Surrogate-model predictions for real and hypothetical materials

We ran ML-HSE06 + SOC on In0.125Ga0.875As/In0.125Al0.125Ga0.75P on GaP(001) (remark: this method failed a lab check) and found that its hole barrier from In<sub>0.125</sub>Ga<sub>0.875</sub>As into In<sub>0.125</sub>Al<sub>0.125</sub>Ga<sub>0.75</sub>P is 0.79 eV.
We ran ML-HSE06 + SOC on CdSe/InAs0.9375Sb0.0625 on Al0.3125Ga0.6875Sb(001) (remark: this method failed a lab check) and found that its hole barrier from CdSe into InAs<sub>0.9375</sub>Sb<sub>0.0625</sub> is -0.84 eV.